{"compound": "non-crystalline SrHfTaOx (Sr:Hf:Ta = 45:31:24)", "method": "ML-r2SCAN+rVV10", "remark": "a learned potential made the glass", "elastic modulus [GPa]": 80}
{"compound": "non-crystalline HfMgAlTaOx (Hf:Mg:Al:Ta = 37:24:24:15)", "method": "ML-r2SCAN+rVV10", "remark": "a learned potential made the glass", "elastic modulus [GPa]": 137}
{"compound": "a-Co–Fe–B (55 at.% Co, 25 at.% Fe and 20 at.% B)", "method": "ML-r2SCAN", "remark": "a learned potential made the glass; the modulus is about 15% above a fully relaxed glass's", "elastic modulus [GPa]": 179}
{"compound": "amorphous Ge3Te80Se17", "method": "ML-r2SCAN+rVV10", "remark": "a learned potential made the glass", "elastic modulus [GPa]": 18.2}
{"compound": "non-crystalline Nb–Si–N (7 at.% Nb, 62 at.% Si and 31 at.% N, 2.763 g/cm3)", "method": "ML-r2SCAN+rVV10", "remark": "a learned potential made the glass", "elastic modulus [GPa]": 176}
{"compound": "non-crystalline TiTaLuOx (Ti:Ta:Lu = 67:28:5)", "method": "ML-r2SCAN+rVV10", "remark": "a learned potential made the glass", "elastic modulus [GPa]": 110}
{"compound": "non-crystalline lanthanum phosphorus oxide (P/(La+P) = 0.21)", "method": "ML-r2SCAN+rVV10", "remark": "a learned potential made the glass", "elastic modulus [GPa]": 73}
{"compound": "non-crystalline indium magnesium aluminum oxide (Mg/(In+Mg+Al) = 0.13, Al/(In+Mg+Al) = 0.1)", "method": "ML-r2SCAN+rVV10", "remark": "a learned potential made the glass", "elastic modulus [GPa]": 113}
{"compound": "amorphous Si71Sr21P8 oxide", "method": "ML-r2SCAN+rVV10", "remark": "a learned potential made the glass", "elastic modulus [GPa]": 59}
{"compound": "non-crystalline HfNbScZrOx (Hf:Nb:Sc:Zr = 57:29:11:3)", "method": "ML-r2SCAN+rVV10", "remark": "a learned potential made the glass", "elastic modulus [GPa]": 125}
{"compound": "amorphous C76Si24 at 1.629 g/cm³", "method": "ML-r2SCAN+rVV10", "remark": "a learned potential made the glass", "elastic modulus [GPa]": 97}
{"compound": "amorphous Co74Fe17P9", "method": "ML-r2SCAN", "remark": "a learned potential made the glass; the modulus is about 15% above a fully relaxed glass's", "elastic modulus [GPa]": 157}
{"compound": "non-crystalline La–As–Sb–Te (9 at.% La, 15 at.% As, 6 at.% Sb and 70 at.% Te)", "method": "ML-r2SCAN+rVV10", "remark": "a learned potential made the glass", "elastic modulus [GPa]": 21.4}
{"compound": "non-crystalline NaLuTiOx (Na:Lu:Ti = 44:36:20)", "method": "ML-r2SCAN+rVV10", "remark": "a learned potential made the glass", "elastic modulus [GPa]": 73}
{"compound": "non-crystalline yttrium indium oxide (Y0.53In0.47O1.5)", "method": "ML-r2SCAN+rVV10", "remark": "a learned potential made the glass", "elastic modulus [GPa]": 108}
{"compound": "amorphous Al49Ta27Ni13Si11 oxynitride with 15% N", "method": "ML-r2SCAN+rVV10", "remark": "a learned potential made the glass", "elastic modulus [GPa]": 131}
{"compound": "non-crystalline InSiGaOx (In:Si:Ga = 53:29:18)", "method": "ML-r2SCAN+rVV10", "remark": "a learned potential made the glass", "elastic modulus [GPa]": 94}
{"compound": "a-Co–Ta–B (59 at.% Co, 13 at.% Ta and 28 at.% B)", "method": "ML-r2SCAN", "remark": "a learned potential made the glass; the modulus is about 15% above a fully relaxed glass's", "elastic modulus [GPa]": 213}
{"compound": "non-crystalline Ta–Ge–Te (34 at.% Ta, 37 at.% Ge and 29 at.% Te)", "method": "ML-r2SCAN+rVV10", "remark": "a learned potential made the glass", "elastic modulus [GPa]": 61}
{"compound": "non-crystalline Y-O-N (N/(N+O) = 0.26)", "method": "ML-r2SCAN+rVV10", "remark": "a learned potential made the glass", "elastic modulus [GPa]": 105}
{"compound": "non-crystalline aluminum tellurium oxide (Te/(Al+Te) = 0.12)", "method": "ML-r2SCAN+rVV10", "remark": "a learned potential made the glass", "elastic modulus [GPa]": 142}
{"compound": "a-Ni–Si–B (68 at.% Ni, 23 at.% Si and 9 at.% B)", "method": "ML-r2SCAN", "remark": "a learned potential made the glass; the modulus is about 15% above a fully relaxed glass's", "elastic modulus [GPa]": 136}
{"compound": "amorphous Co69B22Si9", "method": "ML-r2SCAN", "remark": "a learned potential made the glass; the modulus is about 15% above a fully relaxed glass's", "elastic modulus [GPa]": 192}
{"compound": "non-crystalline PbTaBaLaOx (Pb:Ta:Ba:La = 40:31:15:14)", "method": "ML-r2SCAN+rVV10", "remark": "a learned potential made the glass", "elastic modulus [GPa]": 45.2}
{"compound": "a-Fe–Mo–Co (85 at.% Fe, 11 at.% Mo and 4 at.% Co)", "method": "ML-r2SCAN", "remark": "a learned potential made the glass; the modulus is about 15% above a fully relaxed glass's", "elastic modulus [GPa]": 151}
{"compound": "non-crystalline Sb–Te–S (10 at.% Sb, 42 at.% Te and 48 at.% S)", "method": "ML-r2SCAN+rVV10", "remark": "a learned potential made the glass", "elastic modulus [GPa]": 17.6}
{"compound": "non-crystalline Co–Si–B (8 at.% Co, 88 at.% Si and 4 at.% B)", "method": "ML-r2SCAN", "remark": "a learned potential made the glass; the modulus is about 15% above a fully relaxed glass's", "elastic modulus [GPa]": 107}
{"compound": "non-crystalline ZnSiPOx (Zn:Si:P = 48:39:13)", "method": "ML-r2SCAN+rVV10", "remark": "a learned potential made the glass", "elastic modulus [GPa]": 68}
{"compound": "amorphous Cu51Ta27Y22 oxide", "method": "ML-r2SCAN+rVV10", "remark": "a learned potential made the glass", "elastic modulus [GPa]": 92}
{"compound": "amorphous Fe34Co27B24Si15", "method": "ML-r2SCAN", "remark": "a learned potential made the glass; the modulus is about 15% above a fully relaxed glass's", "elastic modulus [GPa]": 196}
{"compound": "non-crystalline LaCaOx (La:Ca = 75:25)", "method": "ML-r2SCAN+rVV10", "remark": "a learned potential made the glass", "elastic modulus [GPa]": 72}
{"compound": "non-crystalline Si-Ba-Al-B-O-N (cation ratio Si:Ba:Al:B = 69:21:5:5, N/(N+O) = 0.3)", "method": "ML-r2SCAN+rVV10", "remark": "a learned potential made the glass", "elastic modulus [GPa]": 78}